Machine-learning estimates, not calculations

Formula, Symmetry, System, Theory, Result
monoclinic ZrO2, -, Ca_{Zr}–In_{Zr}, ML-estimated DFT-HSE06, "binding energy Eb (EF = Ev + Eg/2, isolated defects minus complex) -0.27 eV"
LiTaO3, R3c, "Bi migration by the interstitial mechanism, rhombohedral, charge +3", surrogate DFT-HSE06, migration barrier 2.29 eV
baddeleyite-type HfO2, -, defect pair of the O vacancy and a vanadium interstitial, surrogate DFT-HSE06, "binding energy Eb (neutral defects, isolated defects minus complex) 1.31 eV"
2H-MoS2, -, Al_{Mo}–O_{S}, estimated DFT-HSE06, "binding energy Eb (Al_{Mo} (q = -2) + O_{S} (q = 0) → (Al_{Mo}–O_{S}) (q = -2), isolated defects minus complex) 0.35 eV"